- glassy Ta19.18Si10.35Ba0.91O69.56: ML-r2SCAN+rVV10 (remark: a learned potential made the glass) formation energy -3.02 eV/atom
- glassy Zr–La–Si–Al–O–N (21.5 at.% Zr, 8 at.% La, 6 at.% Si, 4.4 at.% Al, 33.1 at.% O and 27 at.% N): ML-r²SCAN (remark: a learned potential made the glass) static dielectric constant 23.1